Surrogate-model predictions

## SnO2 (space group P42/mnm), Ga(i), q = +1, rutile
estimated r2SCAN results
diffusion barrier: 0.53 eV